formula; symmetry; method; visible transmittance T_vis at a film thickness of 10 nm [%]
La4SbTeSe2; #10; ML-r2SCAN+rVV10; 62.2
Ti7B6GaN2; Cmmm; ML-r2SCAN meta-GGA; 21.8
Nb-In compound Nb4In; #123; ML-r2SCAN meta-GGA; 17.5
Hf-Au-Zn compound Hf6Au7Zn16; #225; ML-r2SCAN meta-GGA; 20.9
Sm4Mg3FeCo; P2/m; ML-r2SCAN meta-GGA; 26.6
Mg2Zr2Ti2SbPt2; #123; ML-r2SCAN meta-GGA; 24.2
Dy6GeAs3S2; #12; ML-r2SCAN+rVV10; 48.2
Nb2Ni4Ga3; Cmce; ML-r2SCAN meta-GGA; 20.2
Sr3SnO (strontium tin oxide); #221; ML-r2SCAN+rVV10; 41.6
Ce-Cu-Al compound CeCuAl3; #107; ML-r2SCAN meta-GGA; 20.7
SrYSe2; R3m; ML-r2SCAN+rVV10; 84.5
Mo-Rh-Sn compound Mo4Rh3Sn; #123; ML-r2SCAN meta-GGA; 11.8